Estimates, from a fitted model

For each compound: ML-estimated transverse acoustic velocity [km/s]; ML-estimated formation enthalpy [eV/at.]
ordered Al0.5Ga0.5Sb, 2.53 -0.25
RbSc2, 1.84 0.06
Ni4Sb8.98Sn3.02, 2.31 -0.22
Ti2CSe, 4.36 -1.2
Zr0.87Mn0.25Ir0.98Sb0.9, 2.40 -0.8
BaClH3O4, 1.88 -1.1
Na4Ge2Se5, 1.85 -0.9
ZrRuBr, 2.23 -0.9
Lu0.9Zr0.1 intermetallic, 1.79 -0.11